{"formula": "boron phosphide (001) contacted by V3Sb", "xc": "ML-r²SCAN", "interface energy [J/m²]": 1.36}
{"formula": "Rb2Ag2InTe4", "sg": "C2/m, monoclinic", "xc": "ML-r2SCAN+rVV10", "predicted band gap [eV]": 0.00}
{"formula": "ZnSn4O5", "sg": "P63mc, hexagonal", "xc": "ML-r2SCAN+U", "shear modulus [GPa]": 15.9}
{"formula": "PuB2Ge", "sg": "R-3m, rhombohedral", "xc": "ML-r2SCAN, quasi-harmonic to first order", "mean linear thermal expansion at 300 K by r2SCAN [10⁻⁶/K]": 8.4}